These notes report only estimates from a machine-learned model of what the named methods would give, not calculations or measurements. Some random noise has been added.

The predicted total binding energy for a vacancy whose nearest neighbours include one Al and three P in diamond cubic silicon (remark: all defects neutral), using surrogate HSE06, is 6.06 eV.
What does surrogate r2SCAN give for the segregation energy per atom (most stable interface position minus a position inside the semiconductor) of the In-on-Si substitution where TaPt₃ (relaxed from COD 1523695) meets Si(110) (remark: an idealized interface)? -1.98 eV.
Applied to a pair made of Te replacing O and a B interstitial defect in α-SnO, surrogate HSE06 gives the pair binding energy (neutral pair from neutral constituents, > 0 is attractive) as -0.3 eV.
For the Nb₃Sn (relaxed from COD 1523423)/Si(110) interface with a single Cu interstitial (remark: an idealized interface), the segregation energy (dopant energy at the best interface site minus that inside the semiconductor) at the surrogate r2SCAN level of theory is about -1.54 eV.
The surrogate r2SCAN number for the segregation energy (negative when the best interface site is more stable than a site inside the semiconductor) of the Sn_Si substitutional defect located at the SiGe(110)/Ru boundary (remark: an idealized interface) is 0.1 eV.
